Crystal	Space group	System	Method	Remark	Result
YbPtZn(001) surface	Pnma, #62	-	ML-DFT (r2SCAN)	-	work function φ 3.19 eV
Ta5Si3 on In2AsP(001)	-	-	ML-DFT (r2SCAN)	-	interface energy E_int 0.97 J/m2
TaPd3(112) surface	P4_2/mmc, #131	-	ML-DFT (r2SCAN)	-	work function φ 4.84 eV
Mn3Ta2O8	P2_1/c, #14	-	ML-DFT (r2SCAN)	-	αV/3 at 300 K 7.6 ppm/°C
ZnBeS2	I-42d, #122	-	ML-DFT (r2SCAN)	-	shear elastic modulus 50 GPa
spodiosite-type Ca2CrO4Cl	-	-	ML-r²SCAN+U	-	me* 4.3 m_e
ScPd4Cd3	I4/mmm, #139	-	ML-DFT (r2SCAN)	-	bulk modulus B0 126 GPa
HfN (100) contact to WSi2N4 monolayer	-	-	ML-r²SCAN+rVV10 with HSE06 band edges	this method failed a lab check	φBn -0.02 eV
C22H18P4O2	P-1	-	ML-r²SCAN+rVV10	-	me* 4.4 m_e
NbVO5	P2_12_12_1, #19	-	ML-DFT (r2SCAN)	-	mh* 3.9 m_e
C11H9F2NO3	P2_1, #4	-	ML-r²SCAN+rVV10	-	me* 8.0 m_e
Ag5AlSn2	Pmm2	-	ML-DFT (r2SCAN)	-	formation enthalpy 0.07 eV/atom
CsY5S8	C2/m	-	ML-DFT (r2SCAN)	-	me* 0.83 m_e
Mg3Fe2Hg3As3F9	Cmc2_1, #36	at 300 kelvin	ML-DFT (r2SCAN)	-	lattice thermal conductivity κ_pure of isotopically pure material 1.27 W m⁻¹ K⁻¹
InGaAs2 (001)–Nb6C5 interface	-	-	ML-DFT (r2SCAN)	-	interface energy E_int 1.07 J/m2
amorphous Te0.44La0.29Ga0.27O1.72	-	-	ML-DFT (r2SCAN)	a learned potential made the glass	εs 16.8